| formula | symmetry | case | functional | remark | result |
|---|---|---|---|---|---|
| InAlF₄ | Pnma | temperature: 300 | ML-DFT-r2SCAN | - | average lattice thermal conductivity κL at 300 K without isotope scattering (Boltzmann transport equation, r2SCAN) 1.32 W/(m·K) |
| a-Ga₂O₃-SiO₂-WO₃ (43.9 mol% Ga₂O₃ and 11.5 mol% WO₃, balance SiO₂) | - | - | ML-r²SCAN+rVV10 | a learned potential made the glass | E 71 GPa |
| RuO₂(110)/1L-PdS₂ contact | - | - | ML-r²SCAN+rVV10 | - | unrelaxed separation energy per unit area 0.50 J/m² |
| AcY7O12 | C2/c | (20-1) surface | ML-DFT-r2SCAN | - | surface energy 1.00 J/m² |
| a-ZnO-P₂O₅-Ga₂O₃ (19.9 mol% P₂O₅ and 8.3 mol% Ga₂O₃, balance ZnO) | - | - | ML-r²SCAN+rVV10 | a learned potential made the glass | E 74 GPa |
| MnZn2Ga2P4 | Pbcm | - | ML-r²SCAN+rVV10 | - | G 45.4 GPa |
| C₆H₇BrP₂O₃Pb | P2₁/c | - | ML-r²SCAN+rVV10 | - | valence-band hole effective mass 2.95 m_0 |
| InAs(110) [F4̄3m]/ZnAl₂S₄(100) [Fd3̄m] interface | - | - | ML-r²SCAN+rVV10 with HSE06 band edges | - | VBM of InAs relative to ZnAl₂S₄ 1.77 eV |
| PbLaCuTeS₂ | Cmcm | - | ML-r²SCAN and r²SCAN+rVV10 | - | electronic contribution to the dielectric constant 9.2 |
| BeAl₂Se₄ | C2/c | - | ML-DFT-r2SCAN | - | clamped-ion permittivity ε∞ computed with the r2SCAN functional 5.73 |
| amorphous La42Si29Mg18Al11 oxynitride with 49% N | - | - | ML-r²SCAN+rVV10 | a learned potential made the glass | E 103 GPa |
| Mg4ZnCd3F16 | C2/c | - | ML-DFT-r2SCAN | - | static dielectric constant 7.2 |
| NaCuSnSe₂S | C2 | - | ML-r²SCAN and r²SCAN+rVV10 | - | electronic contribution to the dielectric constant 7.32 |
| Zr(0001) [P6₃/mmc]/MgTe(112̄0) [P6₃mc] contact | - | - | ML-r²SCAN+rVV10 with HSE06 band edges | this method failed a lab check | electron barrier height 0.82 eV |
| a-SiO₂/(In,Ta)Ox/a-HfO₂ (In:Ta = 75:25 in the interlayer) | - | - | ML-DFT-r2SCAN | a learned potential made the glass; this method failed a lab check; the HfO2 is largely crystalline | Vth shift -0.116 V |
| KLi₃Ti₂F₁₂(123̄2) surface | R3̄ | - | ML-DFT-r2SCAN | - | ionization energy 9.27 eV |